Approximate values from a learned model (not first-principles results)

orthorhombic AuZnCuF6 (P212121, #19) was studied in ML-DFT (r2SCAN), where its hole mass equals 17 m_e. Ca16PtS15 (Ima2) was studied in ML-DFT (r2SCAN), where its hole mass equals 2.5 m_e. Within ML-r²SCAN+U, cubic Au2Ti6Sc6O23 (Fd-3m, #227) is found to have a hole mass of 4 m_e. Ba4GaSbO8 (Cmmm) was studied in ML-DFT (r2SCAN), where its hole mass equals 2.8 m_e. monoclinic HfCu3O5 (P2/m, #10) was studied in ML-DFT (r2SCAN), where its hole mass equals 3.0 m_e. Within ML-DFT (r2SCAN), orthorhombic CuLaBaSe3 (Pnma, #62) is found to have a hole mass of 1.4 m_e. triclinic MnSi2Sn3P6O24 (P-1, #2) was studied in ML-DFT (r2SCAN), where its hole mass equals 18 m_e. GaZrF5 (C2/c) was studied in ML-DFT (r2SCAN), where its hole mass equals 2.0 m_e. Within ML-r²SCAN+U, orthorhombic V3CuGe6Au2O21 (Pmn21, #31) is found to have a hole mass of 10 m_e. monoclinic C7H10O5 (P21, #4) was studied in ML-r²SCAN+rVV10, averaged at 300 K, where its mean hole mass equals 9 mₑ. Within ML-r²SCAN+U, monoclinic Be2PbBPO7 (Pc, #7) is found to have a hole mass of 2.9 m_e. monoclinic LiSO3H (C2/m, #12) was studied in ML-r²SCAN+rVV10, where its hole mass equals 6 m_e. triclinic In3CrCs4C8O24 (P-1, #2) was studied in ML-r²SCAN+U, where its hole mass equals 15 m_e. monoclinic AlLiSeO (Cc, #9) was studied in ML-DFT (r2SCAN), where its hole mass equals 1.3 m_e. Within ML-r²SCAN+rVV10, tetragonal Be2MgCaTe4 (I-4, #82) is found to have a hole mass of 0.8 m_e. orthorhombic RbC2N2I3 (Pmmn, #59) was studied in ML-r²SCAN+rVV10, where its hole mass equals 2.3 m_e. monoclinic AlYS3 (Pm, #6) was studied in ML-r²SCAN+rVV10, where its hole mass equals 1.3 m_e. YWN3 (Cmcm) was studied in ML-DFT (r2SCAN), where its hole mass equals 0.9 m_e. Within ML-DFT (r2SCAN), monoclinic LuAgSi2O6 (C2/c, #15) is found to have a hole mass of 7 m_e. TiP2O6 (Cm) was studied in ML-r²SCAN+U, where its hole mass equals 5 m_e. Within ML-r²SCAN+U, rhombohedral ZnCdC2O6 (R-3, #148) is found to have a hole mass of 2.4 m_e. Within ML-r²SCAN+rVV10, monoclinic MgBaSr2S4 (P2/m, #10) is found to have a hole mass of 1.0 m_e. Within ML-r²SCAN+rVV10, KBa13Sn3AsP12 (P-1) is found to have a hole mass of 2.2 m_e. monoclinic BiKGeS4 (P21, #4) was studied in ML-r²SCAN+rVV10, where its hole mass equals 1.8 m_e.